{"compound": "orthorhombic CaHf2O6Sr", "space_group": "Pmc21", "system": "absolute temperature 300 K", "method": "ML-DFT-r2SCAN", "ρc_v [MJ/(m³ K)]": 2.5}
{"compound": "tetragonal NiPd3Pt2", "space_group": "P4/mmm", "method": "ML-DFT-r2SCAN", "reflectance at a wavelength of 450 nm [%]": 67}
{"compound": "monoclinic MgNiSc2", "space_group": "P21/m", "method": "ML-DFT-r2SCAN", "width of the hyperbolic frequency range [eV]": 0.00}
{"compound": "triclinic Al2Cs2Pd2Se9", "space_group": "P-1", "method": "ML-r2SCAN and r2SCAN+rVV10", "lattice contribution to the permittivity ε_latt": 2.9}
{"compound": "Nb4Fe2Se", "space_group": "Fd-3m", "method": "ML-DFT-r2SCAN", "remark": "probably metallic, and in good metals electrons carry most of the heat", "κ_L,min [W/m·K]": 1.0}
{"compound": "tetragonal Be5S4Se", "space_group": "I-4m2", "method": "ML-r2SCAN+rVV10", "C12 [GPa]": 27}
{"compound": "Y4Ir4Ga", "space_group": "C2/m", "method": "ML-DFT-r2SCAN", "interband part of Im ε(ω) at a photon energy of 0.75 eV": 46}
{"compound": "tetragonal Ni7Pd4Y6Zn7", "space_group": "P-4m2", "method": "ML-DFT-r2SCAN", "CIELAB lightness": 82}